Surrogate-model predictions

anatase TiO2, Co_i defect and substitutional Se on the O site side by side; surrogate HSE06; binding energy (positive if they attract) (Se_O(+2) + Co_i(+2) → Se_O–Co_i(+4)): -0.29 eV
ZrN (Fm-3m), Sb migration by the vacancy mechanism, rock-salt, on Zr's site, paired with a vacancy of Zr; ML-r2SCAN; migration barrier: 3.41 eV
2H-WSe2, first-neighbour pair formed by a vacancy on the W sublattice and the C_i defect; surrogate HSE06 (remark: shallow levels aren't counted); position of the 0/-1 level above the VBM: 0.77 eV
wurtzite AlN, first-neighbour pair formed by substitutional Fe on the Al site and substitutional Fe on the Al site; ML-predicted HSE06 (remark: shallow levels aren't counted); transition level above valence band (+1/0): 0.33 eV